Surrogate-model predictions

crystal	method	remark	W_sep [J/m²]
Fm-3m Ni(100) grown on I4/m Ti5Te4(100)	estimated r2SCAN+rVV10	-	1.71
P63/mmc Zr2InN(0001) on P4/mmm MnPt(110)	estimated r2SCAN+rVV10	-	4.11
F-43m AlP(110) grown on Pm-3m K3OI(100)	estimated r2SCAN+rVV10	-	1.16
Fm-3m InTe(100) on P21/m Ta2Se3(10-1)	estimated r2SCAN+rVV10	-	0.47
Pm-3m ZrIr3(111) on Pnma Cr3C2(001)	estimated r2SCAN+rVV10	-	4.85
P42/mnm CrO2(100) grown on Pm-3m VTc(100)	estimated r2SCAN+rVV10	-	3.92
I4/mmm Ba4As2O(110) grown on Fm-3m NaF(100)	estimated r2SCAN+rVV10	-	0.26
P4/mbm YB4(110) on Cmcm LaRh(010)	estimated r2SCAN+rVV10	-	3.21
I4/m Ti5Se4(110) grown on P63/mmc TiSe(10-10)	estimated r2SCAN+rVV10	-	1.06
La(001) on ZrN(001) (rock salt structure)	estimated r2SCAN+rVV10	this method has passed no lab check, and failed one on pairs that react	1.87
P63/mcm Y5Ge3(0001) grown on Fm-3m Au(100)	estimated r2SCAN+rVV10	-	3.45
Fm-3m AgBr(110) on P212121 BeO2H2(001)	estimated r2SCAN+rVV10	-	0.27
P-6m2 ZrTe(11-20) on P63/mmc Ru(10-10)	estimated r2SCAN+rVV10	-	3.13
P4/nmm CuMnAs(001) on Fm-3m HoS(100)	estimated r2SCAN+rVV10	-	1.85
Im-3m V(110) grown on P-62m Pd2Si(10-10)	estimated r2SCAN+rVV10	-	4.42
Im-3m W(100) grown on Pbca PdSe2(001)	estimated r2SCAN+rVV10	this method failed a lab check: work of separation	2.84